Estimates for ideal, clean interfaces

{"formula": "AlB2(10-12) grown on KAuO2(010)", "xc": "ML-r²SCAN+rVV10", "remark": "this method failed a lab check: work of separation", "work of separation [J/m^2]": 1.05}
{"formula": "Nb3Pt(110) grown on In(110)", "xc": "ML-r²SCAN+rVV10", "work of separation [J/m^2]": 3}
{"formula": "PtSb(10-11) grown on hexagonal C(0001)", "xc": "ML-r²SCAN+rVV10", "work of separation [J/m^2]": 0.44}
{"formula": "Fd-3m ZrMo2(100) on Fd-3m ZrW2(100)", "xc": "ML-r²SCAN+rVV10", "work of separation [J/m^2]": 6.85}
{"formula": "I-42d ZnSiAs2(110) on Pm-3m ScF3(110)", "xc": "ML-r²SCAN+rVV10", "work of separation [J/m^2]": 0.82}
{"formula": "Sr2NI(0001) grown on Sr4P2O(101)", "xc": "ML-r²SCAN+rVV10", "work of separation [J/m^2]": 0.33}
{"formula": "Ru5Si3(010) grown on In(110)", "xc": "ML-r²SCAN+rVV10", "work of separation [J/m^2]": 2.49}
{"formula": "Re(10-11) grown on GeSb2Te4(0001)", "xc": "ML-r²SCAN+rVV10", "remark": "this method failed a lab check: work of separation", "work of separation [J/m^2]": 1.76}
{"formula": "monoclinic HfZrO4(001) [ferroelectric hafnia (100)] grown on K3AuO(110)", "xc": "ML-r²SCAN+rVV10", "work of separation [J/m^2]": 0.61}
{"formula": "CaCN2(01-12) grown on Sm2O2S(0001)", "xc": "ML-r²SCAN+rVV10", "work of separation [J/m^2]": 0.81}
{"formula": "ScVO4(110) grown on MgF2(100)", "xc": "ML-r²SCAN+rVV10", "work of separation [J/m^2]": 1.41}
{"formula": "NdAlO3(0001) grown on rhombohedral LaAlO3(0001)", "xc": "ML-r²SCAN+rVV10", "work of separation [J/m^2]": 3.16}
{"formula": "LaMg(110) grown on NdPt2(110)", "xc": "ML-r²SCAN+rVV10", "work of separation [J/m^2]": 2.93}
{"formula": "P6322 Ni3N(0001) on Im-3m Mo(111)", "xc": "ML-r²SCAN+rVV10", "work of separation [J/m^2]": 4.63}
{"formula": "VIr3(110) grown on Al(111)", "xc": "ML-r²SCAN+rVV10", "work of separation [J/m^2]": 4.94}
{"formula": "Hf(0001) on MoSi-ended Mo3Si(001) (A15 structure)", "xc": "ML-r²SCAN+rVV10", "remark": "this method has passed no lab check, and failed one on pairs that react", "work of separation [J/m^2]": 4.2}
{"formula": "KBr(100) grown on GaSb(110)", "xc": "ML-r²SCAN+rVV10", "work of separation [J/m^2]": 0.17}
{"formula": "Tc(0001) grown on HfS2(0001)", "xc": "ML-r²SCAN+rVV10", "remark": "this method failed a lab check: work of separation", "work of separation [J/m^2]": 1.51}
{"formula": "CuZn(110) bonded to N-ended ε-Fe2N-type Ta2N(0001)", "xc": "ML-r²SCAN+rVV10", "remark": "this method has passed no lab check, and failed one on pairs that react", "work of separation [J/m^2]": 1.84}
{"formula": "Fm-3m NbN(100) on F-43m YPtSb(100)", "xc": "ML-r²SCAN+rVV10", "remark": "this method failed a lab check: work of separation", "work of separation [J/m^2]": 1.28}
{"formula": "NiMnSb(110) grown on CuAl2(110)", "xc": "ML-r²SCAN+rVV10", "work of separation [J/m^2]": 2.19}
{"formula": "Ni3Sn4(100) grown on HfMo2(100)", "xc": "ML-r²SCAN+rVV10", "work of separation [J/m^2]": 4.04}
{"formula": "Zr(10-10) grown on Ag2F(10-10)", "xc": "ML-r²SCAN+rVV10", "work of separation [J/m^2]": 3.97}
{"formula": "Ir2Si(001) grown on Sc2C(01-11)", "xc": "ML-r²SCAN+rVV10", "work of separation [J/m^2]": 3.94}
{"formula": "YB4(100) grown on PdCoO2(01-15)", "xc": "ML-r²SCAN+rVV10", "work of separation [J/m^2]": 3.26}
{"formula": "Nb5Te4(100) grown on TaMoN(001)", "xc": "ML-r²SCAN+rVV10", "work of separation [J/m^2]": 0.61}
{"formula": "ZrSi2(010) grown on YbHg(110)", "xc": "ML-r²SCAN+rVV10", "work of separation [J/m^2]": 2.37}
{"formula": "Cmcm Zr3AlN(001) on Fm-3m Rh(100)", "xc": "ML-r²SCAN+rVV10", "work of separation [J/m^2]": 5.13}
{"formula": "V3B2(100) grown on monoclinic MoO2(100)", "xc": "ML-r²SCAN+rVV10", "work of separation [J/m^2]": 2.65}
{"formula": "TiO2(110) [P4_2/mnm] grown on CdZnTe2(100) [zincblende (110)]", "xc": "ML-r²SCAN+rVV10", "work of separation [J/m^2]": 0.57}
{"formula": "CoB(001) grown on Na2Te(111)", "xc": "ML-r²SCAN+rVV10", "remark": "this method failed a lab check: work of separation", "work of separation [J/m^2]": 0.84}
{"formula": "Fm-3m ThN(100) on Pnma PtGe(001)", "xc": "ML-r²SCAN+rVV10", "work of separation [J/m^2]": 2.27}